# Surrogate-model predictions for known or invented materials

Calculations on the Mn5Sc7 (110) surface (I4mm, no. 107) with ML-DFT (r2SCAN) yield a WF of 3.50 eV.
Calculations on the β-(Al0.125Ga0.875)2O3–β-Ga2O3 heterointerface, (010) orientation, at the in-plane lattice constant of β-Al1.5Ga0.5O3 with an ML model of a dielectric-dependent hybrid+SOC (remark: this method failed a lab check) yield a valence band step from β-Ga2O3 to β-Al0.25Ga1.75O3 of 0.04 eV.
With ML-r2SCAN with HSE06 band edges, we obtain for a praseodymium-for-strontium substitution in Sr2BN2I (P21/m, no. 11) (in the growth limit that most favours this defect) (remark: further charges may be stable) an E_form (E_F at midgap) of -0.20 eV.
Calculations on an antimony vacancy in Sb4Te6S (Ama2, no. 40) with ML-hybrid DFT (HSE06) (remark: further charges may be stable) yield a transition level ε(0/−1) measured from the VBM of 0.00 eV.
With ML-RPBE, we obtain for the AlCr2TiN4 (114) surface (Imma, no. 74) an E_ads of OH (RPBE) of -0.80 eV.
With ML-r2SCAN+U, we obtain for the CdAl2O4 (100) surface (Imma, no. 74) an ionization potential (IP) of 6.11 eV.
Calculations on the (100) surface of Sr2MgAg3Sb4 (P-4m2) with ML-r2SCAN+rVV10 yield a surface energy of 0.71 J m⁻².
With an ML model of the study of adsorption in HSE06 (starting from r2SCAN's structures), we obtain for the Lu3TaPd15Au9 (10-14) surface (R-3m, no. 166) an OH adsorption energy (HSE06) of -1.06 eV.